# A fitted model's guesses for real and hypothetical materials

junction between In0.5625Al0.4375As0.3125P0.6875 and InxGa1−xAs (x = 0.625), (001) orientation, at the in-plane lattice constant of GaAs by ML-HSE06 + SOC (remark: this method failed a lab check) → barrier height for holes going from In0.5625Al0.4375As0.3125P0.6875 to In0.625Ga0.375As -0.66 eV
GaP/In0.25Al0.75As0.1875Sb0.8125 on Al0.0625Ga0.9375Sb(110) by ML-HSE06 + SOC (remark: this method failed a lab check) → barrier height for holes going from GaP to In0.25Al0.75As0.1875Sb0.8125 -0.16 eV